Machine-learning estimates

Calculations on the Rb2PtCl6(111)/Ge(111) heterojunction with ML-r²SCAN+rVV10 with HSE06 band edges yield a CBO (Rb2PtCl6 relative to Ge) of 0.31 eV.
Calculations on R-3m RbLaO2(10-14) on Fd-3m C(111) with ML-r²SCAN+rVV10 with HSE06 band edges yield a CBO (RbLaO2 relative to C) of -0.93 eV.
With ML-r²SCAN+rVV10 with HSE06 band edges, we obtain for the NaBr(100)/AgInSe2(110) heterojunction a CBO (NaBr relative to AgInSe2) of 2.70 eV.
Calculations on the InGaP2(112) [zincblende (110)]/LiF(100) heterojunction with ML-r²SCAN+rVV10 with HSE06 band edges yield a CBO (InGaP2 relative to LiF) of -4.72 eV.
With ML-r²SCAN+rVV10 with HSE06 band edges, we obtain for the LuVO4(100)/NaYS2(0001) heterojunction a CBO (LuVO4 relative to NaYS2) of -2.45 eV.
With ML-r²SCAN+rVV10 with HSE06 band edges, we obtain for the hexagonal CuAlO2(10-10)/InP(110) heterojunction, lattice match 2 a CBO (CuAlO2 relative to InP) of 1.39 eV.
Calculations on the GdTaO4(010)/BaTe(100) heterojunction with ML-r²SCAN+rVV10 with HSE06 band edges (remark: 4f levels left out) yield a CBO (GdTaO4 relative to BaTe) of 0.05 eV.
With ML-r²SCAN+rVV10 with HSE06 band edges, we obtain for the MgI2(0001)/N2Te2S(0001) (R-3m) heterojunction a CBO (MgI2 relative to N2Te2S) of 1.48 eV.